- PtMo<sub>9</sub>Si<sub>6</sub> (I-42m): ML-r²SCAN absorptive part of the interband relative permittivity at 1 eV 56
- HgNiZr (Cmcm): ML-r²SCAN V/N 17.8 Å3/atom
- SnFe2MnC (#123): ML-r²SCAN ρ<sub>0</sub> × λ 19.7 ×10⁻¹⁶ Ω m²
- RuMo<sub>4</sub>B<sub>4</sub> (P1): ML-r²SCAN Debye sound velocity v<sub>D</sub> 4.87 km s⁻¹